Crystal, Space group, Case, Functional, Remark, Result
GaSnAu, I4/mcm, "Ga_Sn + Sn_Ga antisite pair, charge: 0", ML-r²SCAN, -, energy cost of swapping two nearby atoms 0.30 eV
BaO, Fm-3m, hydrogen at an interstitial site (H_{i}), "an ML model of the study of a defect (r²SCAN, against HSE06's band edges)", further charges may be stable, "defect formation energy for a midgap Fermi level, minimized over the allowed atomic chemical potentials 0.42 eV"
MgMoO4(110) surface, C2/m, -, ML-r²SCAN, -, E_surf 0.39 J m⁻²
Al0.75Ga0.25As0.5625P0.4375/In0.3125Ga0.6875As0.5P0.5 heterojunction on a (001) AlAs0.4375P0.5625 substrate, -, -, ML-HSE06 + SOC, this method failed a lab check, conduction band offset (In0.3125Ga0.6875As0.5P0.5 relative to Al0.75Ga0.25As0.5625P0.4375) 0.05 eV
ordered Cs2In1.5Ga0.5SnP4, P2_12_12, -, ML-HSE, -, estimated band-gap energy 1.58 eV
LiCa2NSe, P4/mmm, -, ML-r²SCAN, -, formation energy from the elements -1.38 eV/atom
cubic SrZrO3(110)/AlF3(11-20) junction, -, -, ML-r²SCAN+rVV10 with HSE06 band edges, -, valence band offset (SrZrO3 relative to AlF3) 3.88 eV
amorphous S87B13 oxide, -, -, ML-r²SCAN+rVV10, a learned potential made the glass, ρ 2.83 g/cc